None of the values below was calculated or measured; each is a machine-learned estimate of what the named method would yield. Some random noise has been added.

Method: ML-predicted HSE06; property: defect binding energy (pair and separate parts all uncharged, positive means bound); structure: a complex of a single Pt interstitial and Si on the N sublattice at nearest-neighbour separation in bulk hexagonal BN; value: 4.36 eV.
The ML-predicted HSE06 data give the pair binding energy (neutral charge states, negative if unbound) for Sr substituting for Al and the S_O substitutional defect on neighbouring sites in Al2O3 (R-3c) as about 0.4 eV.
Applied to Ru(0001) deposited over Cl at a coverage of 0.57 ML on β-silicon nitride-type Si3N4(10-10) (remark: not checked against measurements), ML-predicted r2SCAN gives the relaxed film-substrate work of separation as about 0.7 J/m2.
System: Os(0001) on Nb2O5(111) (B-type pentoxide structure) with 9.9 atoms of Mn per square nanometre where the two meet (remark: not checked against measurements); functional: ML-predicted r2SCAN; relaxed separation work: 1.9 J/m2.
Note that the ML-predicted r2SCAN relaxed separation work (lower of the values for leaving the impurity on the film or on the substrate) for an interface holding 8.1 O atoms per square nanometre between RuAl(110) and CrB-type NbB(111) (remark: not checked against measurements) is 1.8 J/m².
Question: For In(101) bonded to 4H-type SiC(11-20) with an amount of C equivalent to 0.42 ML in between (remark: not checked against measurements), what is the work of separation (relaxed, with the impurity staying on whichever surface gives the lower energy) in ML-predicted r2SCAN? Answer: 1.29 J/m2.
We consider a complex of Te on the Ge sublattice and a substitutional N atom at nearest-neighbour separation in germanium, for which the ML-predicted HSE06 neutral binding energy (referenced to the two isolated neutral defects, positive if pairing is favoured) is about 2.2 eV.
Using ML-predicted r2SCAN, we find that the relaxed adhesion energy (work per area to split the interface, minimized over which surface keeps the impurity) for the interface between Sn(100) and YF3(001) (β-YF3 structure) containing 9.2 atoms/nm² of F (remark: not checked against measurements) is 0.8 J/m².
Method: ML-predicted HSE06; property: interstitial-to-cluster binding energy; structure: Si containing Co at an interstitial site attached to the CV cluster (remark: all defects neutral); value: 4.46 eV.
